ML estimates for real and hypothetical materials

formula & method & remark & work of separation [J/m²] \\
\hline
ZrRh3(100) on top of In4Sn3O12(01-1) & ML-r²SCAN+rVV10 & this method failed a lab check & 2.80 \\
NbPd3(001) on top of Mn3Ga(001) & ML-r²SCAN+rVV10 & this method failed a lab check & 4.70 \\
RbAlF4(001) on top of SrWO4(001) & ML-r²SCAN+rVV10 & this method failed a lab check & 0.19 \\
NdS(100) on top of MoP2(010) & ML-r²SCAN+rVV10 & this method failed a lab check & 1.54 \\
YPt3(100) on top of BaHfN2(001) & ML-r²SCAN+rVV10 & this method failed a lab check & 1.98 \\
LaCu2(10-11) on top of monoclinic HfO2(11-1) & ML-r²SCAN+rVV10 & this method failed a lab check & 1.41 \\
CaAg(010) on top of Cu3Au(111) & ML-r²SCAN+rVV10 & this method failed a lab check & 1.99 \\
P63/mmc Ti2GaC(0001) on Cmcm YGe(111) & ML-r²SCAN+rVV10 & this method failed a lab check & 3.21 \\
CsF(100) on top of CuGaSe2(110) & ML-r²SCAN+rVV10 & this method failed a lab check & 0.23 \\
δ-NbN(100) on top of orthorhombic SrZrO3(001) & ML-r²SCAN+rVV10 & this method failed a lab check & 1.89 \\
BaS3(100) on top of TlBr(110) & ML-r²SCAN+rVV10 & this method failed a lab check & 0.51 \\
Bi2GeTe4(0001) on top of TlBiS2(01-12) & ML-r²SCAN+rVV10 & this method failed a lab check & 0.34 \\
BAs(110) on top of AlSb(110) & ML-r²SCAN+rVV10 & this method failed a lab check & 1.06 \\
PtTe(0001) on top of KrF2(112) & ML-r²SCAN+rVV10 & this method failed a lab check & 0.51 \\
Fm-3m KF(100) on Pnna SnWO4(010) & ML-r²SCAN+rVV10 & this method failed a lab check & 0.24 \\
Cmc21 ZrGeTe4(010) on P63/mmc Mg(0001) & ML-r²SCAN+rVV10 & this method failed a lab check & 0.64 \\
TiC(100) on top of SnTe(100) & ML-r²SCAN+rVV10 & this method failed a lab check & 0.84 \\
Pm-3m SrTiO3(100) on Pnma Cd2GeAs4(001) & ML-r²SCAN+rVV10 & this method failed a lab check & 0.55 \\
YSb(100) on top of PtGe(001), lattice match 2 & ML-r²SCAN+rVV10 & this method failed a lab check & 1.29 \\
Pnma SrHfO3(001) on Fd-3m MgAl2O4(110) & ML-r²SCAN+rVV10 & this method failed a lab check & 2.94 \\
P21/m MoTe2(001) on P-4m2 AlGaAs2(100) [zincblende (110)] & ML-r²SCAN+rVV10 & this method failed a lab check & 0.25 \\
TiC(100) on top of NbB2(10-11) & ML-r²SCAN+rVV10 & this method failed a lab check & 2.63 \\
AlGaAs2(112) [zincblende (110)] on top of BaO(100) & ML-r²SCAN+rVV10 & this method failed a lab check & 0.58 \\
TaB2(10-11) on top of bcc W(110) & ML-r²SCAN+rVV10 & this method failed a lab check & 4.72 \\